Values estimated by a neural network for possibly hypothetical materials

Calculations on MnNiLaAu (P3̄1m, #162) with ML-r2SCAN yield a cohesive energy with SOC of 4.3 eV atom⁻¹.
With ML-r²SCAN+rVV10, we obtain for Au₂InTe₃ (Cmmm, #65) a cohesive energy with SOC of 3.0 eV atom⁻¹.
Calculations on Ba₂₄Sr₃Mg₈AgSn (Amm2, #38) with ML-r2SCAN yield a cohesive energy with SOC of 2.1 eV atom⁻¹.
With ML-r2SCAN, we obtain for WCr (C2/m, #12) a cohesive energy with SOC of 5.3 eV atom⁻¹.
Calculations on Cu₆SnAl (P6̄m2, #187) with ML-r2SCAN yield a cohesive energy with SOC of 3.8 eV atom⁻¹.
With ML-r2SCAN, we obtain for Pt3Zn2Al (P-3m1) a cohesive energy with SOC of 4.4 eV atom⁻¹.
With ML-r2SCAN, we obtain for NiPtAl (Cmcm, #63) a cohesive energy with SOC of 5.1 eV atom⁻¹.
With ML-r2SCAN, we obtain for Lu2Ir2O7 (Fd-3m) a cohesive energy with SOC of 6.1 eV atom⁻¹.
Calculations on HfIr₂Sb₂ (Cmcm, #63) with ML-r2SCAN yield a cohesive energy with SOC of 5.3 eV atom⁻¹.
With ML-r2SCAN, we obtain for La₂Ir₂Ge (P4/mbm, #127) a cohesive energy with SOC of 5.5 eV atom⁻¹.
With ML-r2SCAN, we obtain for ZnGa₆Au₄ (F4̄3m, #216) a cohesive energy with SOC of 3.1 eV atom⁻¹.
With ML-r²SCAN+rVV10, we obtain for Mg6IrSe5 (P63/mmc) a cohesive energy with SOC of 3.7 eV atom⁻¹.